compound  symmetry  case  functional  remark  result
SrF<sub>2</sub>  Fm-3m  -  ML-r²SCAN+U  without LO-TO splitting  highest-frequency Γ mode without LO–TO splitting 287 cm-1
AlAs0.625Sb0.375/In0.9375Ga0.0625As on GaAs0.25Sb0.75(001)  -  -  ML-HSE06 with spin–orbit coupling  this method failed a lab check  VBO (first layer relative to the second layer) -0.07 eV
I-42d CuInS2(101) on P42/mnm TiO2(100), fit 3  -  -  ML-r²SCAN+rVV10 with HSE06 band edges  -  VBO (film relative to the substrate) 2.36 eV
La2Sc4AlW3N13  P1  -  ML-r2SCAN  -  average electron effective mass 1.64 m_0
cubic rubidium manganese fluoride (100) on cubic zinc sulfide (100)  -  -  ML-r²SCAN+rVV10 with HSE06 band edges  -  VBO (film relative to the substrate) -0.12 eV
SrDy<sub>2</sub>SO<sub>7</sub>  Cm  -  ML-r2SCAN  -  ion-clamped dielectric constant 3.36
tetragonal mercuric iodide (001) on tetragonal Ca<sub>4</sub>P<sub>2</sub>O (001), coincidence cell 2  -  -  ML-r²SCAN+rVV10 with HSE06 band edges  -  VBO (film relative to the substrate) -0.99 eV
tetragonal magnesium fluoride (100)/rhombohedral Ba<sub>3</sub>W<sub>2</sub>O<sub>9</sub> (01-12)  -  -  ML-r²SCAN+rVV10  this method failed a lab check  work per unit area to separate the interface into two free surfaces 0.71 J/m^2
TiSn3Ge2O12  P1  -  ML-r²SCAN+rVV10  -  average electron effective mass 0.45 m_0
scandium trialuminide (111)/Si-terminated pentamolybdenum trisilicide (110)  -  -  ML-r²SCAN+rVV10  this method failed a lab check  reversible work per unit area to separate the interface into two free surfaces 2.67 J/m^2
cubic zinc gallate (111)/orthorhombic strontium hafnate (010)  -  -  ML-r²SCAN+rVV10  this method failed a lab check  work per unit area to separate the interface into two free surfaces 2.43 J/m^2
WTeSe  P-6m2  -  ML-r²SCAN+rVV10  -  average electron effective mass 0.44 m_0
Cs<sub>5</sub>Cd<sub>4</sub>As<sub>2</sub>Te<sub>2</sub>I<sub>3</sub>  Pmmm  -  ML-r²SCAN+rVV10  -  m<sub>h</sub>* 0.86 m_0
Mg<sub>3</sub>Pt<sub>12</sub>Sb  P4/mmm  -  ML-r2SCAN  -  intrinsic resistivity at 300 K 31.9 micro-ohm cm
Hf2Zr5TlC6B  P3m1  -  ML-r2SCAN  -  predicted E<sub>gap</sub> 0.00 eV
CuAg<sub>4</sub>Au<sub>5</sub>  P4/mmm  (001)-oriented surface  ML-r2SCAN  -  WF 4.58 eV
junction between In<sub>0.25</sub>Ga<sub>0.75</sub>As<sub>0.75</sub>Sb<sub>0.25</sub> and In<sub>0.8125</sub>Ga<sub>0.1875</sub>As<sub>0.9375</sub>P<sub>0.0625</sub>, coherently strained to (001)-oriented In<sub>0.5</sub>Al<sub>0.5</sub>As  -  -  ML-HSE06 with spin–orbit coupling  this method failed a lab check  VBO (first layer relative to the second layer) 0.20 eV
Y<sub>3</sub>In<sub>3</sub>Co<sub>15</sub>Ni<sub>16</sub>  Amm2  -  ML-r2SCAN  -  ħω_p 3.11 eV
ZnSiN<sub>2</sub>  Pna2<sub>1</sub>  Si<sub>N</sub> center  ML-HSE06  further charges may be stable  ε(0/+) − E<sub>v</sub> 1.83 eV
CaYMg<sub>2</sub>  P4/mmm  -  ML-r2SCAN  -  intrinsic resistivity at 300 K 21.4 micro-ohm cm
BaZn<sub>2</sub>(PO<sub>4</sub>)<sub>2</sub>  R-3  (11-26)-oriented surface  an ML model of the study of adsorption in HSE06 (starting from r²SCAN's structures)  -  fluorine adsorption energy calculated with the HSE06 hybrid functional 1.79 eV
VSb2 on AlGaN2(10-10)  -  -  ML-r²SCAN with HSE06 band edges  this method failed a lab check  electron injection barrier 1.54 eV
Rb<sub>2</sub>BePo<sub>2</sub>  Ibam  -  ML-r²SCAN+rVV10  -  m<sub>h</sub>* 1.25 m_0
interface between crystalline ScReC<sub>2</sub> and a-ZrO<sub>2</sub>  -  -  ML-r2SCAN  a learned potential made the glass  unrelaxed W<sub>sep</sub> 2.41 J/m^2